C₁₆H₄₀As₂N₂Ir₆ (P1̄) | ML-r2SCAN+rVV10 | hole effective mass mp* 9.0 m_0
Hf₄Ru₃Zn (Pmmm) | ML-r2SCAN meta-GGA | ωp 3.31 eV
Ruddlesden-Popper Ba₂ZrS₄(001) covered by α-W(110) | ML-r2SCAN+rVV10 (remark: this method failed a lab check) | work of separation (WoS) 1.58 J m⁻²
NiIn2Se4 (P-3m1), (0001) surface, from the bulk band edges | ML-r2SCAN+rVV10 | ionization potential 4.72 eV